Surrogate-model predictions

With ML-estimated r2SCAN+rVV10, we obtain for the AlInAs<sub>2</sub>(001) [P-4m2] [zincblende (100)]/magnesium silicon arsenide (001) [I-42d] interface a work of separation of 1.32 J/m². Calculations on the palladium monosilicide (011) [Pnma]/CaAg(001) [Cmcm] interface with ML-estimated r2SCAN+rVV10 yield a work of separation of 2.32 J/m². Calculations on the niobium monoboride (111) [Cmcm]/barium orthovanadate (01-15) [R-3m] interface with ML-estimated r2SCAN+rVV10 (remark: this method failed a lab check: work of separation) yield a work of separation of 1.41 J/m². With ML-estimated r2SCAN+rVV10, we obtain for Pm-3m FeCo(110) on R-3m Bi(0001) a work of separation of 1.36 J/m². Calculations on the sodium tetrafluoroaluminate (010) [Cmcm]/magnesium fluoride (110) [P4<sub>2</sub>/mnm] interface with ML-estimated r2SCAN+rVV10 yield a work of separation of 0.34 J/m². With ML-estimated r2SCAN+rVV10, we obtain for the zinc sulfide (100) [F-43m]/sodium chloride (100) [Fm-3m] interface a work of separation of 0.5 J/m². With ML-estimated r2SCAN+rVV10, we obtain for the lanthanum tristannide (100) [Pm-3m]/diniobium carbide (100) [Pnma] interface a work of separation of 2.78 J/m². Calculations on the molybdenum disulfide (0001) [R3m]/potassium zinc fluoride (110) [Pm-3m] interface with ML-estimated r2SCAN+rVV10 yield a work of separation of 0.25 J/m². With ML-estimated r2SCAN+rVV10, we obtain for the potassium hydride (110) [Fm-3m]/tricalcium tungstate (001) [P2<sub>1</sub>/c] interface a work of separation of 0.79 J/m². Calculations on R-3 Mo3Te4(10-11) on Im-3m Na(110) with ML-estimated r2SCAN+rVV10 yield a work of separation of 1.27 J/m². Calculations on hafnium(0001) bonded to strontium molybdate (112) (scheelite type) with ML-estimated r2SCAN+rVV10 (remark: this method failed a lab check: a work of adhesion's change between two substrates) yield a work of separation of 2.45 J/m². With ML-estimated r2SCAN+rVV10, we obtain for zinc(0001) bonded to yttrium monosilicide (010) (CrB type) (remark: this method has passed no lab check, and failed one on pairs that react) a work of separation of 1.86 J/m². Calculations on the HoRh(100) [Pm-3m]/HfRu(100) [Pm-3m] interface with ML-estimated r2SCAN+rVV10 yield a work of separation of 5.12 J/m². With ML-estimated r2SCAN+rVV10, we obtain for the ScPtSb(100) [F-43m]/strontium titanate (100) [Pm-3m] interface a work of separation of 1.13 J/m². With ML-estimated r2SCAN+rVV10, we obtain for the magnesium sulfide (100) [Fm-3m]/rubidium selenide (110) [Fm-3m] interface a work of separation of 0.37 J/m². With ML-estimated r2SCAN+rVV10, we obtain for the neodymium oxybromide (001) [P4/nmm]/BiCuS<sub>2</sub>(001) [Pnma] interface a work of separation of 0.28 J/m². Calculations on the titanium ditelluride (0001) [P-3m1]/Ca<sub>2</sub>AsI(0001) [R-3m] interface with ML-estimated r2SCAN+rVV10 (remark: this method failed a lab check: work of separation) yield a work of separation of 0.16 J/m². Calculations on aluminum(001) bonded to lithium phosphate (010) (lithiophosphate type) with ML-estimated r2SCAN+rVV10 (remark: this method failed a lab check: a work of adhesion's change between two substrates) yield a work of separation of 0.45 J/m². With ML-estimated r2SCAN+rVV10, we obtain for the Sr<sub>4</sub>As<sub>2</sub>O(001) [I4/mmm]/zinc chromite (110) [Fd-3m] interface a work of separation of 1.76 J/m². With ML-estimated r2SCAN+rVV10, we obtain for the TiAlN<sub>2</sub>(001) [P4/mmm] [rock salt (100)]/Mo<sub>3</sub>Al<sub>2</sub>C(100) [P4<sub>1</sub>32] interface a work of separation of 3.64 J/m². Calculations on the magnesium silicon arsenide (001) [I-42d]/lithium fluoride (100) [Fm-3m] interface with ML-estimated r2SCAN+rVV10 yield a work of separation of 0.2 J/m². With ML-estimated r2SCAN+rVV10, we obtain for palladium(001) bonded to B-ended yttrium diboride (0001) (aluminium diboride type) (remark: this method has passed no lab check, and failed one on pairs that react) a work of separation of 5.12 J/m². Calculations on Pt(111) on TiAl-ended Ti3AlN(001) (antiperovskite structure) with ML-estimated r2SCAN+rVV10 (remark: this method has passed no lab check, and failed one on pairs that react) yield a work of separation of 4.99 J/m². Calculations on aluminum(001) bonded to scandium oxide (110) (bixbyite type) with ML-estimated r2SCAN+rVV10 (remark: this method failed a lab check: a work of adhesion's change between two substrates) yield a work of separation of 1.1 J/m². Calculations on the potassium peroxide (110) [Cmce]/yttrium oxyfluoride (01-12) [R-3m] interface with ML-estimated r2SCAN+rVV10 yield a work of separation of 0.65 J/m². Calculations on the PtAl(111) [P2<sub>1</sub>3]/vanadium monoboride (111) [Cmcm] interface with ML-estimated r2SCAN+rVV10 yield a work of separation of 3.68 J/m². With ML-estimated r2SCAN+rVV10, we obtain for rhenium(0001) bonded to Sc-ended scandium diboride (0001) (aluminium diboride type) (remark: this method has passed no lab check, and failed one on pairs that react) a work of separation of 4.11 J/m². With ML-estimated r2SCAN+rVV10, we obtain for the thallium bismuth sulfide (0001) [R-3m]/lanthanum oxysulfide (0001) [P-3m1] interface a work of separation of 0.27 J/m². Calculations on the lutetium monosulfide (100) [Fm-3m]/SrHg(100) [Pm-3m] interface with ML-estimated r2SCAN+rVV10 yield a work of separation of 1.45 J/m². Calculations on the Ti<sub>6</sub>Ge<sub>5</sub>(010) [Ibam]/LuIr<sub>2</sub>(100) [Fd-3m] interface with ML-estimated r2SCAN+rVV10 yield a work of separation of 3.78 J/m². With ML-estimated r2SCAN+rVV10, we obtain for the Pt<sub>2</sub>Ge<sub>3</sub>(100) [Pnma]/trinickel diselenide (01-12) [R32] interface a work of separation of 1.66 J/m². Calculations on the cobalt(10-10) [P6<sub>3</sub>/mmc]/Hf<sub>5</sub>Al<sub>3</sub>N(10-10) [P6<sub>3</sub>/mcm] interface with ML-estimated r2SCAN+rVV10 yield a work of separation of 3.94 J/m².